Q: What does ML-r2SCAN meta-GGA give for Sr<sub>5</sub>Ag<sub>2</sub> [C2/c, No. 15]?
A: The predicted band gap E<sub>g</sub> is 0.00 eV.

Task: estimate the ML-r2SCAN meta-GGA result for InGaP<sub>2</sub>(110) contacted by Be.
Answer: γ<sub>int</sub> 1.58 J m⁻²

Q: What does ML-HSE06 hybrid DFT give for BaAg<sub>2</sub>O<sub>2</sub> [R3m, No. 160]?
A: The high-frequency relative permittivity is 4.59.

Task: estimate the ML-r2SCAN meta-GGA result for amorphous Si71Sr15B14 oxide (remark: a learned potential made the glass).
Answer: static dielectric constant ε<sub>0</sub> 5.34

Task: estimate the ML-HSE06 + spin-orbit coupling result for Hg0.125Cd0.875Se/AlSb on ZnSe0.3125Te0.6875(110) (remark: this method failed a lab check).
Answer: conduction-band edge of AlSb above that of Hg<sub>0.125</sub>Cd<sub>0.875</sub>Se 1.13 eV

Q: What does ML-RPBE give for the (001) surface plane of Mg<sub>3</sub>Pt<sub>6</sub>O<sub>2</sub>Pb [I4/mmm, No. 139]?
A: The RPBE adsorption energy of Cl is -0.26 eV.

Q: What does ML-HSE06 + spin-orbit coupling give for the InP/GaAsSb (68.75% Sb) heterojunction (substrate: InP(001)) (remark: this method failed a lab check)?
A: The valence-band edge of InP above that of GaAs<sub>0.3125</sub>Sb<sub>0.6875</sub> is -1.00 eV.

Task: estimate the ML-rev-vdW-DF2 result for HfZrCO [Im-3m].
Answer: formation energy from the elements -1.89 eV atom⁻¹

Task: estimate the ML-r2SCAN meta-GGA result for amorphous Sn66Si28K6 oxide (remark: a learned potential made the glass).
Answer: static dielectric constant ε<sub>0</sub> 10.6

Q: What does ML-HSE06 hybrid DFT give for YGaSe<sub>2</sub>F<sub>3</sub> [P1, No. 1]?
A: The predicted band gap E<sub>g</sub> is 1.55 eV.

Q: What does ML-r2SCAN meta-GGA give for MgAu<sub>2</sub>In<sub>2</sub> [Pmmn, No. 59]?
A: The intraband plasma frequency is 6.54 eV.

Q: What does ML-HSE06 hybrid DFT give for Sr<sub>4</sub>GeS<sub>5</sub> [I4, No. 79]?
A: The high-frequency relative permittivity is 4.98.

Task: estimate the ML-r2SCAN meta-GGA result for Cu<sub>2</sub>HfI<sub>6</sub> [Pc, No. 7].
Answer: electronic contribution to the dielectric constant from r2SCAN 4.99

Q: What does ML-r2SCAN meta-GGA give for cadmium in titanium at 600 K?
A: The segregation free energy at grain boundaries (ΔF<sub>seg</sub>) is -0.26 eV.

Q: What does ML-r2SCAN meta-GGA give for the (010) surface of Zr4Zn2O [Pbam]?
A: The work function Φ is 3.52 eV.

Q: What does ML-r2SCAN meta-GGA give for Ti<sub>17</sub>S<sub>18</sub> [C2, No. 5]?
A: The predicted band gap E<sub>g</sub> is 0.00 eV.

Task: estimate the ML-RPBE result for the (10-10) surface plane of ZrNi<sub>3</sub>Ge<sub>2</sub> [P6/mmm, No. 191].
Answer: RPBE adsorption energy of C 1.81 eV

Q: What does ML-r2SCAN+rVV10 with HSE06 band edges give for ML ZrSe<sub>2</sub> supported on TiN(100) (remark: this method failed a lab check)?
A: The electron injection barrier is 0.18 eV.

Q: What does an ML model of a dielectric-dependent hybrid + spin-orbit coupling give for the Ba<sub>0.5</sub>Pb<sub>0.5</sub>HfO<sub>3</sub>/La<sub>0.5</sub>Bi<sub>0.5</sub>GaO<sub>3</sub> heterojunction (substrate: LaInO<sub>3</sub>(001)) (remark: this method failed a lab check)?
A: The valence-band edge of Ba<sub>0.5</sub>Pb<sub>0.5</sub>HfO<sub>3</sub> above that of La<sub>0.5</sub>Bi<sub>0.5</sub>GaO<sub>3</sub> is -0.08 eV.

Task: estimate the ML-r2SCAN meta-GGA result for C and N on each other's sites in BeCN2 [I-42d] (charge: 0).
Answer: defect formation energy E<sub>form</sub> of a closely spaced antisite pair 2.41 eV

Q: What does ML-r2SCAN meta-GGA give for Ti<sub>3</sub>Ta<sub>2</sub>Nb<sub>7</sub> [Immm, No. 71]?
A: The intraband plasma frequency is 4.92 eV.

Q: What does ML-HSE06 hybrid DFT give for amorphous Si<sub>31</sub>Sb<sub>69</sub> (remark: a learned potential made the glass)?
A: The predicted gap without tail states is 1.36 eV.

Q: What does ML-r2SCAN+rVV10 with HSE06 band edges give for N vacancy in PNF2 [Cmc21] (remark: further charges may be stable)?
A: The donor level (+/0) above E<sub>v</sub> is 3.27 eV.

Task: estimate the ML-r2SCAN meta-GGA result for K<sub>2</sub>Mg<sub>4</sub>SiS<sub>3</sub>O<sub>16</sub> [P4mm, No. 99].
Answer: hole effective mass 4.7 m₀